Machine-learning estimates, not calculations

With ML-HSE06 hybrid DFT, we obtain for a tungsten atom occupying a gallium lattice site neighboring fluorine in an interstitial position in β-Ga2O3 in C2/m a binding energy (positive if they attract) (Fermi level at mid-gap) of 1.17 eV.
With surrogate HSE06 hybrid DFT, we obtain for rhenium interstitial migration in CSi in P6_3mc (4H, q = -1) a migration barrier of 2.28 eV.